MnNi2PtN (P4/mmm) by ML-DFT (r2SCAN) -> rigidity modulus 87 GPa
CaSiO<sub>3</sub> (No. 15), substitutional F impurity at the O site by ML-r2SCAN with HSE06 band edges (remark: further charges may be stable) -> charge-state transition level (+1/0) referenced to the VBM 5.02 eV
ordered Ga<sub>0.75</sub>Al<sub>0.25</sub>P (No. 215), substitutional Si impurity at the Al site by ML-hybrid DFT (HSE06) (remark: further charges may be stable) -> charge-state transition level (+1/0) referenced to the VBM 2.26 eV
melt-quenched amorphous boron sodium silicon oxide (B<sub>0.61</sub>Na<sub>0.24</sub>Si<sub>0.15</sub>O<sub>1.335</sub>) by ML-r2SCAN with HSE06's shift (remark: a learned potential made the glass; this method failed a lab check) -> estimated band gap energy by the Tauc method 6.98 eV
NaTaO<sub>3</sub>/K<sub>0.5</sub>Na<sub>0.5</sub>Ta<sub>0.5</sub>Nb<sub>0.5</sub>O<sub>3</sub> heterojunction on a (001) CaZr<sub>0.5</sub>Ge<sub>0.5</sub>O<sub>3</sub> substrate by an ML model of a dielectric-dependent hybrid + spin-orbit coupling (remark: this method failed a lab check) -> valence band discontinuity ΔE<sub>v</sub> (positive if higher in NaTaO<sub>3</sub>) -0.22 eV
PbF<sub>2</sub>(110)–Rh(111) interface by ML-r2SCAN+rVV10 with HSE06 band edges -> Schottky barrier Φ<sub>n</sub> 2.71 eV
LaTe on a CdZnTe<sub>2</sub>(001) substrate by ML-r2SCAN with HSE06 band edges (remark: this method failed a lab check) -> Schottky barrier Φ<sub>n</sub> 0.41 eV
strontium platinum oxide Sr<sub>4</sub>PtO<sub>6</sub> (No. 167) by ML-DFT (r2SCAN) -> m<sub>h</sub> 2.29 m₀
Sr<sub>6</sub>AsN<sub>5</sub> (No. 167), (01-12) slab, from the bulk band edges by ML-hybrid DFT (HSE06) -> valence band maximum below the vacuum level 2.58 eV
thallium uranium oxide TlU<sub>2</sub>O<sub>6</sub> (No. 74) by ML-r2SCAN+U -> average electron effective mass 20.5 m₀
AgAsSe3 (Pbca), (111) surface, from the bulk band edges by ML-hybrid DFT (HSE06) -> valence band maximum below the vacuum level 5.60 eV
Ca<sub>4</sub>In(SH)S<sub>5</sub> (No. 25), H interstitial, in the growth that favours it most by ML-r2SCAN+rVV10 with HSE06 band edges (remark: further charges may be stable) -> ΔH<sub>f</sub> (E<sub>F</sub> = E<sub>VBM</sub> + E<sub>g</sub>/2) 0.98 eV